Estimated by a model fitted to DFT

compound	theory	remark	work of separation (WoS) [J/m^2]
YP(100) on NiGe(101)	ML-estimated r²SCAN+rVV10	-	2.06
SrY2O4(001) on SrCaSi(100)	ML-estimated r²SCAN+rVV10	-	0.91
HfGeO4(001) on NaH(100)	ML-estimated r²SCAN+rVV10	-	0.67
SrTl(100) on ZnTe(110)	ML-estimated r²SCAN+rVV10	this method failed a lab check: work of separation	1.06
Ru(0001) on PbBrF(001)	ML-estimated r²SCAN+rVV10	this method failed a lab check: work of separation	0.64
NiAl(110) on CoGe2(111)	ML-estimated r²SCAN+rVV10	-	2.35
K2Pt(111) on InSe(0001) (P-6m2)	ML-estimated r²SCAN+rVV10	-	0.3
P63/mmc YSF(10-10) on P21/c NdS2(100)	ML-estimated r²SCAN+rVV10	-	0.75